compound; space group; case; functional; result
Ag2CrS2F; P-3m1; -; ML-r²SCAN; highest phonon frequency 409 cm-1
Ti2Ni2AsBi; I-42d, No. 122; for T = 300 K; ML-r²SCAN; median speed (heat carriers) 2.62 km/s